Neural-network predictions (not simulated directly)

Crystal; Space group; Method; Reflectance (λ = 650 nm) [%]
CeMn2V6; Immm, No. 71; ML-r2SCAN meta-GGA; 59.8
HfScMn3IrPd6; R-3m; ML-r2SCAN meta-GGA; 53.0
BaAu2Rh; R-3m; ML-r2SCAN meta-GGA; 50.1
Y2WMoC3; Cm, No. 8; ML-r2SCAN meta-GGA; 47.1